Surrogate-model predictions

hexagonal TaSi2(0001)/cubic Ag(110) interface / estimated r²SCAN+rVV10 / separation work: 2.43 J m⁻²
cubic V3Sb(110)/monoclinic Nb2Se3(10-1) interface / estimated r²SCAN+rVV10 / separation work: 2.96 J m⁻²
rhombohedral Ni3C(01-12)/cubic FeCo(110) interface / estimated r²SCAN+rVV10 / separation work: 4.07 J m⁻²
B-terminated ReB2(0001) (rhenium diboride type)/CuAu(101) interface / estimated r²SCAN+rVV10 (remark: this method has passed no lab check, and failed one on pairs that react) / ideal work of separation (W_sep): 2.05 J m⁻²
hexagonal Ti2InN(0001)/cubic ZrRh3(100) interface / estimated r²SCAN+rVV10 / separation work: 5.82 J m⁻²
cubic HoTl(111)/tetragonal Hf2Ge(112) interface / estimated r²SCAN+rVV10 / separation work: 3.02 J m⁻²
P4/mcc NbTe4(110) on P213 RhSi(110) / estimated r²SCAN+rVV10 / separation work: 1.05 J m⁻²
Fm-3m PbSe(100) on F-43m ScPtSb(110) / estimated r²SCAN+rVV10 / separation work: 1.15 J m⁻²
monoclinic CaAl4O7(100)/monoclinic SrAl4O7(100) interface / estimated r²SCAN+rVV10 / separation work: 2.43 J m⁻²
Na2O(111) (antifluorite type)/Ce(111) interface / estimated r²SCAN+rVV10 (remark: this method failed a lab check: a work of adhesion's change between two substrates) / ideal work of separation (W_sep): 0.98 J m⁻²
Fm-3m LaH2(111) on P42/mnm MoO2(001) / estimated r²SCAN+rVV10 / separation work: 2.3 J m⁻²
orthorhombic ZrSi2(010)/cubic FeNi3(110) interface / estimated r²SCAN+rVV10 / separation work: 5.23 J m⁻²
Fd-3m LaRu2(111) on Fm-3m ThN(111) / estimated r²SCAN+rVV10 / separation work: 2.35 J m⁻²
orthorhombic TiGe2(001)/rhombohedral Ti2O3(0001) interface / estimated r²SCAN+rVV10 / separation work: 2.46 J m⁻²
cubic TmTl(100)/trigonal CaMg2As2(0001) interface / estimated r²SCAN+rVV10 (remark: this method failed a lab check: work of separation) / separation work: 1.45 J m⁻²
tetragonal FePt(100)/tetragonal WO3(001) interface / estimated r²SCAN+rVV10 (remark: this method failed a lab check: work of separation) / separation work: 1.3 J m⁻²
cubic PtIn2(111)/cubic NdHg(111) interface / estimated r²SCAN+rVV10 / separation work: 2.1 J m⁻²
Fm-3m Al(100) on Pnma TlAgTe(100) / estimated r²SCAN+rVV10 (remark: this method failed a lab check: work of separation) / separation work: 0.87 J m⁻²
cubic HoMg(100)/cubic LaAlO3(100) interface / estimated r²SCAN+rVV10 (remark: this method failed a lab check: work of separation) / separation work: 3.16 J m⁻²
orthorhombic Pb2OClF(010)/tetragonal Pb2ZrTiO6(110) [perovskite (100)] interface / estimated r²SCAN+rVV10 / separation work: 0.61 J m⁻²
TaN(11−20) (ε-TaN structure)/Pt(111) interface / estimated r²SCAN+rVV10 (remark: this method has passed no lab check, and failed one on pairs that react) / ideal work of separation (W_sep): 2.22 J m⁻²
orthorhombic Hf3AlN(001)/orthorhombic Fe3Al2Si4(001) interface / estimated r²SCAN+rVV10 / separation work: 3.65 J m⁻²
Fm-3m La(111) on F-43m YNiBi(110) / estimated r²SCAN+rVV10 (remark: this method failed a lab check: work of separation) / separation work: 2.03 J m⁻²
cubic KF(100)/cubic ZnGa2O4(100) interface / estimated r²SCAN+rVV10 / separation work: 0.52 J m⁻²
Sr(001) on Si3N4(0001) (β-silicon nitride structure) / estimated r²SCAN+rVV10 (remark: this method failed its lab check) / ideal work of separation (W_sep): 1.78 J m⁻²
P63/mmc Be(0001) on P63/m Si3N4(0001) / estimated r²SCAN+rVV10 (remark: this method failed a lab check: work of separation) / separation work: 2.27 J m⁻²
cubic ZrW2(110)/cubic ErMg(110) interface / estimated r²SCAN+rVV10 / separation work: 3.6 J m⁻²
rhombohedral Sb2Te3(0001)/rhombohedral MnTiO3(0001) interface / estimated r²SCAN+rVV10 / separation work: 0.45 J m⁻²
cubic HoHg(111)/orthorhombic Ba5Sb4(201) interface / estimated r²SCAN+rVV10 (remark: this method failed a lab check: work of separation) / separation work: 1.54 J m⁻²
Pm-3m TbMg(110) on P42/nmc Nb4O5(100) / estimated r²SCAN+rVV10 / separation work: 2.94 J m⁻²
P63/mmc CrSb(0001) on R-3m KLaO2(0001) / estimated r²SCAN+rVV10 (remark: this method failed a lab check: work of separation) / separation work: 0.43 J m⁻²
KBr(110) (rock salt type)/Os(0001) interface / estimated r²SCAN+rVV10 (remark: this method failed a lab check: a work of adhesion's change between two substrates) / ideal work of separation (W_sep): 0.54 J m⁻²